amorphous As52La48 oxide; ML-HSE06 (remark: a learned potential made the glass); estimated Eg including tail states: 5.0 eV
a-Ge₃₀Si₄Sb₄Se₁₆S₄₆ (at.%); ML-HSE06 (remark: a learned potential made the glass); estimated band gap excluding tail states: 2.6 eV
a-Si₁₀As₃₃S₅₇ (at.%); ML-HSE06 (remark: a learned potential made the glass); estimated band gap excluding tail states: 2.8 eV
a-Si₀.₉₆Sc₀.₀₄O₁.₆₇N₀.₂₀₆; ML-HSE06 (remark: a learned potential made the glass); estimated Eg including tail states: 5.0 eV
amorphous Ge10Si7Sb8S65Se10; ML-HSE06 (remark: a learned potential made the glass); estimated band gap excluding tail states: 2.7 eV
amorphous Si51Sc49 oxide; ML-r2SCAN (remark: a learned potential made the glass); estimated Eg including tail states: 4.3 eV
amorphous Al48Ga43Pr9 oxide; ML-HSE06 (remark: a learned potential made the glass); estimated Eg including tail states: 4.7 eV
a-Si₀.₈₂Sc₀.₁₈O₁.₀₇₇N₀.₅₅₅; ML-r2SCAN (remark: a learned potential made the glass); estimated Eg including tail states: 3.2 eV